NiCu$_8$Cd$_4$CrMg$_4$ (space group Cmmm, orthorhombic) by ML-r²SCAN -> imaginary permittivity ε″ at 633 nm 15.8
Ag$_8$Ca$_{32}$SrK$_3$ (space group C2, monoclinic) by ML-r²SCAN -> imaginary permittivity ε″ at 633 nm 4.3
AlInLa$_6$ (space group P4/mmm, tetragonal) by ML-r²SCAN -> imaginary permittivity ε″ at 633 nm 24.3
Au$_6$Pd$_2$Sn$_5$ (space group Pma2, orthorhombic) by ML-r²SCAN -> imaginary permittivity ε″ at 633 nm 19.8
Al$_4$SiC$_2$O (space group P$\bar{6}$m2, hexagonal) by ML-r²SCAN -> imaginary permittivity ε″ at 633 nm 9.1
Sc2YIr3 (space group Cmmm) by ML-r²SCAN -> imaginary permittivity ε″ at 633 nm 11.6
PtGe (space group Imm2, orthorhombic) by ML-r²SCAN -> imaginary permittivity ε″ at 633 nm 20.2
Sc2Ta7NbN10 (space group P3m1) by ML-r²SCAN -> imaginary permittivity ε″ at 633 nm 19.7
Al$_2$AgLa (space group Fm$\bar{3}$m, cubic) by ML-r²SCAN -> imaginary permittivity ε″ at 633 nm 23.5
TaCu$_7$ (space group Fm$\bar{3}$m, cubic) by ML-r²SCAN -> imaginary permittivity ε″ at 633 nm 23.3
Al$_3$Yb (space group P6$_3$/mmc, hexagonal) by ML-r²SCAN -> imaginary permittivity ε″ at 633 nm 26.2
Mo$_2$FeGe (space group Cmcm, orthorhombic) by ML-r²SCAN -> imaginary permittivity ε″ at 633 nm 28.1
ZrY$_2$As$_2$ (space group C2/m, monoclinic) by ML-r2SCAN+rVV10 -> imaginary permittivity ε″ at 633 nm 12.0
Zn$_2$AuSc$_3$ (space group P$\bar{3}$m1, trigonal) by ML-r²SCAN -> imaginary permittivity ε″ at 633 nm 13.8
ZnPd$_2$Si$_2$ (space group P$\bar{3}$m1, trigonal) by ML-r²SCAN -> imaginary permittivity ε″ at 633 nm 18.2
AuZr$_2$As (space group Cmcm, orthorhombic) by ML-r²SCAN -> imaginary permittivity ε″ at 633 nm 17.7